# Surrogate-model predictions for possibly hypothetical materials (not simulated directly)

Q: What does ML-r²SCAN give for trigonal Al1 As1 S4 (space group P3₁21, No. 152)?
A: The energy separation between the two highest valence bands is 0.121 eV.

Q: What does ML-r²SCAN give for monoclinic B2 Be1 Ca1 O5 (space group C2, No. 5)?
A: The energy separation between the two highest valence bands is 0.286 eV.

Q: What does ML-r2SCAN+rVV10 give for triclinic Ge1 I8 O9 Rb2 Ta4 (space group P1, No. 1)?
A: The energy separation between the two highest valence bands is 0.052 eV.

Task: estimate the ML-r²SCAN result for orthorhombic F4 Fe2 O1 (space group Ama2, No. 40).
Answer: energy separation between the two highest valence bands 0.097 eV